Estimated by a model fitted to DFT

We ran ML-estimated DFT-HSE06 on the B_Ga-Ta_Ga complex in gallium nitride (GaN) and found that its E_bind (> 0 is attractive) for neutral pair from neutral constituents is 0.34 eV. When the Cuᵢ-Kᵢ complex in zinc oxide (ZnO) is calculated with ML-DFT-HSE06, the E_bind (> 0 is attractive) for neutral pair from neutral constituents is -0.28 eV. We ran ML-estimated DFT-HSE06 on the C_Mo-Ge_Mo complex in 2H-molybdenum disulphide in P6₃/mmc and found that its E_bind (> 0 is attractive) for n-type limit, E_F = E_c is -0.69 eV. When the Cl_As-O_As complex in gallium arsenide (GaAs) is calculated with ML-estimated DFT-HSE06, the E_bind (> 0 is attractive) for Cl_As (q = +2) + O_As (q = -1) → (Cl_As-O_As) (q = +1) is 1.24 eV. When the B_Ga-Zn_Ga complex in beta-gallium(III) oxide is calculated with surrogate DFT-HSE06, the E_bind (> 0 is attractive) for B_Ga (q = +1) + Zn_Ga (q = +1) → (B_Ga-Zn_Ga) (q = +2) is 0.23 eV. We ran ML-estimated DFT-HSE06 on the S_O-Sc_Ti complex in tetragonal STO in I4/mcm and found that its E_bind (> 0 is attractive) for S_O (q = +2) + Sc_Ti (q = -1) → (S_O-Sc_Ti) (q = +1) is -0.01 eV. We ran estimated DFT-HSE06 on Si on Al's site next to interstitial Cu in θ-Al2O3 in C2/m and found that its E_bind (> 0 is attractive) for n-type limit, E_F = E_c is 0.91 eV. When interstitial Li next to interstitial Ni in diamond cubic Si in Fd-3m is calculated with ML-predicted DFT-HSE06, the E_bind (> 0 is attractive) for Liᵢ (q = +1) + Niᵢ (q = 0) → (Liᵢ-Niᵢ) (q = +1) is 0.08 eV. We ran ML-predicted DFT-HSE06 on the La_Zr-Kᵢ complex in monoclinic zirconium dioxide in P2₁/c and found that its E_bind (> 0 is attractive) for n-type limit, E_F = E_c is 0.2 eV. When O on C's site next to interstitial K in C in Fd-3m is calculated with ML-estimated DFT-HSE06, the E_bind (> 0 is attractive) for O_C (q = -2) + Kᵢ (q = +1) → (O_C-Kᵢ) (q = -1) is 5.13 eV. We ran surrogate DFT-HSE06 on the C_As-Cl_As complex in aluminum arsenide (AlAs) and found that its E_bind (> 0 is attractive) for C_As (q = -1) + Cl_As (q = +2) → (C_As-Cl_As) (q = +1) is 0.74 eV. When the Ta_Ti-Crᵢ complex in anatase titanium dioxide in I4₁/amd is calculated with estimated DFT-HSE06, the E_bind (> 0 is attractive) for n-type limit, E_F = E_c is 0.06 eV. We ran surrogate DFT-HSE06 on Ga on Zn's site next to Zr on Zn's site in InGaZnO4 in P2/m (an ordered alloy) and found that its E_bind (> 0 is attractive) for p-type limit, E_F = E_v is -0.61 eV. When the Y_Al-Zn_Al complex in aluminum nitride (AlN) is calculated with ML-DFT-HSE06, the E_bind (> 0 is attractive) for Y_Al (q = 0) + Zn_Al (q = -1) → (Y_Al-Zn_Al) (q = -1) is 0.05 eV. When Lu on Si's site next to Y on Hf's site in HfSiO4 in I41/amd is calculated with ML-DFT-HSE06, the E_bind (> 0 is attractive) for Lu_Si (q = 0) + Y_Hf (q = -1) → (Lu_Si-Y_Hf) (q = -1) is 0.09 eV. We ran surrogate DFT-HSE06 on the As_O-Zn_In complex in bixbyite indium(III) oxide in Ia-3 and found that its E_bind (> 0 is attractive) for As_O (q = +1) + Zn_In (q = -1) → (As_O-Zn_In) (q = 0) is 1.4 eV. We ran surrogate DFT-HSE06 on the Ca_Mg-Cl_O complex in magnesium oxide (MgO) and found that its E_bind (> 0 is attractive) for p-type limit, E_F = E_v is -0.04 eV. When the In_Hf-Hᵢ complex in polar orthorhombic hafnia in Pca2₁ is calculated with surrogate DFT-HSE06, the E_bind (> 0 is attractive) for neutral pair from neutral constituents is 5.25 eV.